orthorhombic La2O4Sr (Pnma, orthorhombic), (100) surface; ML-RPBE; adsorption energy of atomic hydrogen at the GGA-RPBE level 0.6 eV
monoclinic Cd3Li2O4 (C2/m, monoclinic); ML-DFT-r2SCAN; compression modulus 103 GPa